Machine-learning estimates, not calculations

LaRh₂(100) (Fd3̄m)/GaN(112̄0) (P6₃mc) junction by ML-estimated r2SCAN+rVV10 (remark: this method failed a lab check: work of separation) → ideal work of separation (W_sep) 2.3 J/m^2
Ni₃P(100) (I4̄)/NaBr(110) (Fm3̄m) junction by ML-estimated r2SCAN+rVV10 (remark: this method failed a lab check: work of separation) → ideal work of separation (W_sep) 0.6 J/m^2
Nb₂C(100) (Pnma)/AlGaN₂(010) (Pmc2₁) [wurtzite (10-10)] junction by ML-estimated r2SCAN+rVV10 (remark: this method failed a lab check: work of separation) → ideal work of separation (W_sep) 3.7 J/m^2
Mo₂C(101) (Pbcn)/RuAs₂(010) (Pnnm) junction by ML-estimated r2SCAN+rVV10 (remark: this method failed a lab check: work of separation) → ideal work of separation (W_sep) 2.7 J/m^2
F-43m NdPdBi(110) on R-3m NaHoS2(10-14) by ML-estimated r2SCAN+rVV10 → ideal work of separation (W_sep) 0.9 J/m^2
Os(101̄1) (P6₃/mmc)/MgGeO₃(110) (C2/c) junction by ML-estimated r2SCAN+rVV10 (remark: this method failed a lab check: work of separation) → ideal work of separation (W_sep) 1.4 J/m^2
LaSe(100) (Fm3̄m)/AuSn₄(010) (Ccce) junction by ML-estimated r2SCAN+rVV10 → ideal work of separation (W_sep) 1.4 J/m^2
Ru(0001) on TiSi-ended Ti5Si3(0001) (Mn5Si3 structure) by ML-estimated r2SCAN+rVV10 (remark: this method has passed no lab check, and failed one on pairs that react) → separation work 5.3 J/m^2
CoPt(101) (P4/mmm)/TaBO₄(110) (I4₁/amd) junction by ML-estimated r2SCAN+rVV10 (remark: this method failed a lab check: work of separation) → ideal work of separation (W_sep) 1.3 J/m^2
Nb₃Si₂(100) (P4/mbm)/Mo₅Si₃(100) (I4/mcm) junction by ML-estimated r2SCAN+rVV10 → ideal work of separation (W_sep) 4.3 J/m^2
LaAsTe(001) (Pnma)/KYS₂(101̄4) (R3̄m) junction by ML-estimated r2SCAN+rVV10 → ideal work of separation (W_sep) 0.7 J/m^2
ErMg(110) (Pm3̄m)/Ni₂Ge(100) (Pnma) junction by ML-estimated r2SCAN+rVV10 → ideal work of separation (W_sep) 3.2 J/m^2
Ru(101̄0) (P6₃/mmc)/PtSe₂(0001) (P3̄m1) junction by ML-estimated r2SCAN+rVV10 → ideal work of separation (W_sep) 1.9 J/m^2
α-silicon nitride-type Si₃N₄(0001) with a NiAl(110) overlayer by ML-estimated r2SCAN+rVV10 (remark: this method failed its lab check) → separation work 1.8 J/m^2
MoO₂(100) (P2₁/c)/ZnTe(110) (F4̄3m) junction by ML-estimated r2SCAN+rVV10 (remark: this method failed a lab check: work of separation) → ideal work of separation (W_sep) 0.5 J/m^2
MoC(101̄1) with a La(001) overlayer by ML-estimated r2SCAN+rVV10 (remark: this method has passed no lab check, and failed one on pairs that react) → separation work 3.1 J/m^2
YNi₂(100) (Fd3̄m)/Mo₃Te₄(101̄1) (R3̄) junction by ML-estimated r2SCAN+rVV10 → ideal work of separation (W_sep) 2.2 J/m^2
AlN(112̄0) (P6₃mc)/PrAlO₃(101̄4) (R3̄c) junction by ML-estimated r2SCAN+rVV10 → ideal work of separation (W_sep) 2 J/m^2
Hf(0001) (P6₃/mmc)/MnTiO₃(011̄2) (R3̄) junction by ML-estimated r2SCAN+rVV10 (remark: this method failed a lab check: work of separation) → ideal work of separation (W_sep) 3.2 J/m^2
ZrMo₂(111) (Fd3̄m)/Mg₂Ge(111) (Fm3̄m) junction by ML-estimated r2SCAN+rVV10 (remark: this method failed a lab check: work of separation) → ideal work of separation (W_sep) 2.5 J/m^2
Cr(100) (Im3̄m)/TiGa₃(101) (I4/mmm) junction by ML-estimated r2SCAN+rVV10 → ideal work of separation (W_sep) 2.9 J/m^2
TiAlN₂(001) (P4/mmm) [rock salt (100)]/Ta(100) (Im3̄m) junction by ML-estimated r2SCAN+rVV10 → ideal work of separation (W_sep) 3.2 J/m^2
Im-3m Nb(110) on I4/mmm WSi2(101) by ML-estimated r2SCAN+rVV10 → ideal work of separation (W_sep) 4.3 J/m^2
VC(110) with an Au(001) overlayer by ML-estimated r2SCAN+rVV10 (remark: this method has passed no lab check, and failed one on pairs that react) → separation work 2.8 J/m^2
W(110) on GeO2(100) (rutile structure) by ML-estimated r2SCAN+rVV10 (remark: this method failed a lab check: a work of adhesion's change between two substrates) → separation work 2.8 J/m^2
Ga-terminated Ti₂GaC(0001) with a Cd(0001) overlayer by ML-estimated r2SCAN+rVV10 (remark: this method has passed no lab check, and failed one on pairs that react) → separation work 1.5 J/m^2
Cmcm YGe3(001) on Fm-3m Rh(100) by ML-estimated r2SCAN+rVV10 → ideal work of separation (W_sep) 4.1 J/m^2
P213 RuGe(100) on Fdd2 PdF4(100) by ML-estimated r2SCAN+rVV10 → ideal work of separation (W_sep) 3.2 J/m^2
TaP(101) (I4₁md)/Pb(100) (Fm3̄m) junction by ML-estimated r2SCAN+rVV10 → ideal work of separation (W_sep) 1.6 J/m^2
Ta₃B₂(100) (P4/mbm)/SrNiF₆(112̄0) (R3̄m) junction by ML-estimated r2SCAN+rVV10 (remark: this method failed a lab check: work of separation) → ideal work of separation (W_sep) 4.7 J/m^2
ZrW₂(111) (Fd3̄m)/TiSi₂(001) (Fddd) junction by ML-estimated r2SCAN+rVV10 → ideal work of separation (W_sep) 5.1 J/m^2
ScVO₄(101) (I4₁/amd)/Ca₃GeO(121) (Imma) junction by ML-estimated r2SCAN+rVV10 → ideal work of separation (W_sep) 1.8 J/m^2